1. amorphous In41Ni25Si22Sn12 oxide: ML-r2SCAN+rVV10 (remark: a learned potential made the glass) formation energy per atom -2.1 eV atom⁻¹
2. amorphous Si57N22H13O8 at 1.626 g/cm³: ML-r2SCAN+rVV10 (remark: a learned potential made the glass) formation energy per atom -0.5 eV atom⁻¹
3. Sb0.48S0.42Ge0.1 glass: ML-r2SCAN+rVV10 (remark: a learned potential made the glass) formation energy per atom -0.1 eV atom⁻¹
4. silicon magnesium oxynitride glass (Si0.79Mg0.21O0.716N0.716): ML-r2SCAN+rVV10 (remark: a learned potential made the glass) formation energy per atom -2.0 eV atom⁻¹
5. amorphous Ta35S37Mg28: ML-r2SCAN+rVV10 (remark: a learned potential made the glass) formation energy per atom -0.8 eV atom⁻¹
6. HfSnSiOx glass (Hf:Sn:Si = 69:26:5): ML-r2SCAN+rVV10 (remark: a learned potential made the glass) formation energy per atom -3.1 eV atom⁻¹
7. glassy Fe0.62B0.3Ni0.08: ML-r2SCAN (remark: a learned potential made the glass) formation energy per atom 0.0 eV atom⁻¹
8. B0.85Si0.1Zr0.05Ox glass: ML-r2SCAN+rVV10 (remark: a learned potential made the glass) formation energy per atom -2.7 eV atom⁻¹
9. Cu0.52Si0.24B0.18Nb0.06 glass: ML-r2SCAN (remark: a learned potential made the glass) formation energy per atom 0.1 eV atom⁻¹
10. glassy Al0.53Hf0.47 (density 2.469 g/cm³): ML-r2SCAN+rVV10 (remark: a learned potential made the glass) formation energy per atom -0.1 eV atom⁻¹
11. aluminum zirconium oxynitride glass (Al0.95Zr0.05O0.747N0.519): ML-r2SCAN+rVV10 (remark: a learned potential made the glass) formation energy per atom -2.4 eV atom⁻¹
12. amorphous C48B26N26 at 3.355 g/cm³: ML-r2SCAN+rVV10 (remark: a learned potential made the glass) formation energy per atom 0.1 eV atom⁻¹
13. C0.85Au0.08Si0.07 glass (density 2.551 g/cm³): ML-r2SCAN+rVV10 (remark: a learned potential made the glass) formation energy per atom 0.6 eV atom⁻¹
14. silicon aluminum oxynitride glass (Si0.53Al0.47O1.156N0.406): ML-r2SCAN+rVV10 (remark: a learned potential made the glass) formation energy per atom -2.5 eV atom⁻¹
15. amorphous Al37Ga8Se48S7: ML-r2SCAN+rVV10 (remark: a learned potential made the glass) formation energy per atom -0.9 eV atom⁻¹
16. zirconium lanthanum oxynitride glass (Zr0.82La0.18O1.098N0.541): ML-r2SCAN+rVV10 (remark: a learned potential made the glass) formation energy per atom -3.0 eV atom⁻¹
17. amorphous Ag9Se71S20: ML-r2SCAN+rVV10 (remark: a learned potential made the glass) formation energy per atom 0.1 eV atom⁻¹
18. SiCNH glass (atomic ratio Si:C:N:H = 26:40:27:7, density 2.328 g/cm³): ML-r2SCAN+rVV10 (remark: a learned potential made the glass) formation energy per atom -0.2 eV atom⁻¹
19. GeSiOx glass (Ge:Si = 85:15): ML-r2SCAN+rVV10 (remark: a learned potential made the glass) formation energy per atom -1.9 eV atom⁻¹
20. amorphous Co94B6: ML-r2SCAN (remark: a learned potential made the glass) formation energy per atom 0.1 eV atom⁻¹
21. Mg0.53Ga0.27Zn0.2O1.14 glass: ML-r2SCAN+rVV10 (remark: a learned potential made the glass) formation energy per atom -2.3 eV atom⁻¹
22. amorphous As27Ge28Se45: ML-r2SCAN+rVV10 (remark: a learned potential made the glass) formation energy per atom -0.1 eV atom⁻¹
23. amorphous Hf33C42Co25 at 2.970 g/cm³: ML-r2SCAN+rVV10 (remark: a learned potential made the glass) formation energy per atom -0.1 eV atom⁻¹
24. B0.42S0.28Te0.22Sb0.08 glass: ML-r2SCAN+rVV10 (remark: a learned potential made the glass) formation energy per atom -0.2 eV atom⁻¹